Q: What does ML-DFT-r2SCAN give for the Ba-Pd-Sn compound Ba2Pd3Sn (#166)?
A: The color coordinate L* is 74.

Q: What does ML-DFT-r2SCAN give for lanthanum hafnium boride (LaHfB4) (#191)?
A: The color coordinate L* is 75.

Q: What does ML-DFT-r2SCAN give for Y5ZrAlPd7 (P4/mmm)?
A: The color coordinate L* is 76.

Q: What does ML-DFT-r2SCAN give for the Sr-Rh-Ga compound SrRh2Ga (#160)?
A: The color coordinate L* is 77.

Task: estimate the ML-DFT-r2SCAN result for the Sr-La-Sc-Pd compound Sr6La4Sc15Pd5 (#69).
Answer: color coordinate L* 79

Task: estimate the ML-DFT-r2SCAN result for SnPtGeSi (#63).
Answer: color coordinate L* 80

Task: estimate the ML-DFT-r2SCAN result for the Ti-Nb-Au compound TiNbAu (#42).
Answer: color coordinate L* 81

Q: What does ML-r2SCAN+rVV10 give for lead niobium sulfide (PbNb6S8) (#147)?
A: The color coordinate L* is 73.

Task: estimate the ML-DFT-r2SCAN result for the Pt-Sn compound Pt2Sn (#62).
Answer: color coordinate L* 79

Q: What does ML-DFT-r2SCAN give for the Au-Ni-Sn compound Au3Ni8Sn (#160)?
A: The color coordinate L* is 82.

Task: estimate the ML-DFT-r2SCAN result for Hf24Nb4Fe3Si8 (Amm2).
Answer: color coordinate L* 78

Task: estimate the ML-DFT-r2SCAN result for lanthanum manganese cobalt carbide (LaMnCoC2) (#119).
Answer: color coordinate L* 76

Task: estimate the ML-DFT-r2SCAN result for the Sr-Pd compound SrPd2 (#191).
Answer: color coordinate L* 74

Task: estimate the ML-DFT-r2SCAN result for Sr2Ni6GeBi (#12).
Answer: color coordinate L* 78

Task: estimate the ML-DFT-r2SCAN result for the Mo-Ni-Zn compound MoNi15Zn4 (#123).
Answer: color coordinate L* 85

Task: estimate the ML-DFT-r2SCAN result for Ta2As3Al (#65).
Answer: color coordinate L* 74